Surrogate-model predictions

* I4/mmm Na4OI2(001) on R-3 BaSnF6(10-10): ML-estimated r²SCAN+rVV10 ideal work of separation 0.2 J/m^2
* hexagonal TaSi₂(0001) with a cubic YPt₃(111) overlayer: ML-estimated r²SCAN+rVV10 ideal work of separation 3.9 J/m^2